According to ML-HSE06 on a learned potential's paths, vacancy-mediated O self-diffusion in Sr₃ScRhO₆ in R-3c (ion charge: -2, path: the easiest) has a diffusion energy barrier of 0.97 eV. According to ML-r2SCAN+rVV10, monolayer molybdenum ditelluride on a molybdenum (100) electrode has an ideal work of separation (unrelaxed) of 2.05 J/m^2. At the ML-r2SCAN meta-GGA level, crystalline NbMoN2 on amorphous ZrO2 with 2 O/nm² between them (remark: a learned potential made the glass; this method failed a lab check) shows an eWF of 4.30 eV. According to ML-r2SCAN meta-GGA, Sr₂ZrHf(BO₃)₄ in P-1 has a shear modulus of 48.9 GPa. According to ML-HSE06 hybrid DFT, a F dopant on an O site in YBiO₄ in P2/c (remark: further charges may be stable) has a (+/0) charge transition level above the VBM of 2.04 eV. At the ML-r2SCAN with HSE06's shift level, a-(SnO₂)₀.₅₄₁(ZnO)₀.₃₇₈(In₂O₃)₀.₀₈₁ (remark: a learned potential made the glass; this method failed a lab check) shows an estimated optical band gap E_g from the Tauc plot of 2.13 eV. At the ML-r2SCAN+rVV10 level, the orthorhombic V₂MoO₈ (010)/tetragonal barium titanate (110) interface (remark: this method failed a lab check) shows a work of separation W_sep of 2.00 J/m^2. At the ML-r2SCAN+rVV10 with HSE06 band edges level, Fe on Sr's site in Ba3Sr3Sb2N2 in P63/mmc (in the growth that favours it most) (remark: further charges may be stable) shows a defect formation energy at mid-gap of 1.90 eV. According to ML-RPBE, the (100) surface of Ba₃Ni₆Cu₂ in Im-3m has an energy of adsorption of OH (GGA-RPBE) of -1.51 eV. At the ML-r2SCAN+rVV10 level, the (10-1) surface of La₆U₅Te in C2/m shows a WF of 3.03 eV. According to ML-r2SCAN meta-GGA, the (10-1) surface of CdMgO₂ in C2/m has a VBM depth below vacuum of 5.13 eV. According to ML-HSE06 hybrid DFT, Zn₃Ba₂O₈ in C222₁ has an estimated electronic band gap of 3.21 eV. At the ML-r2SCAN meta-GGA level, GaBN₂ in P2 shows a static dielectric constant ε_0 of 8.8. At the ML-r2SCAN+rVV10 level, titanium nitride (001) on top of yttrium orthovanadate (110) (zircon structure) (remark: this method failed a lab check) shows a work of separation W_sep of 1.03 J/m^2. According to ML-r2SCAN meta-GGA, the (001) surface of LaIr2B2 in Fddd has a WF of 3.18 eV. At the ML-r2SCAN meta-GGA level, the (111) surface of Ca3Dy5Ir6Pt4Br2 in P4/nmm shows a surface formation energy of 1.17 J/m^2. According to ML-r2SCAN meta-GGA, Ni2Ga3 on AlGaSb2(110) has an interface energy per unit area of 0.92 J/m^2. At the ML-r2SCAN with HSE06 band edges level, CuSe2 on AlN(000-1) (remark: this method failed a lab check) shows a Schottky barrier Φ_n of 3.90 eV. At the ML-r2SCAN+rVV10 level, Rb₂ZrBr₆ in Fm-3m shows a hole effective mass of 1.44 m₀. According to ML-r2SCAN and r2SCAN+rVV10, CaLaPTe in R3m has a static dielectric constant ε_0 of 18.3. At the ML-r2SCAN meta-GGA level, KLa(NH₂)₄ in C2/c shows a compression modulus of 19.8 GPa. At the ML-r2SCANh level, MgCd₃Ge₃As₆Se in R3 shows a static dielectric constant ε_0 of 13.1. At the ML-r2SCAN+rVV10 level, a-Si₅₇C₂₅O₉H₉ (at.%, 2.791 g/cc) (remark: a learned potential made the glass) shows a formation energy E_f of -0.19 eV per atom. According to ML-HSE06 hybrid DFT, Cs₉TaO₄ in I4/mcm has an estimated electronic band gap of 0.00 eV.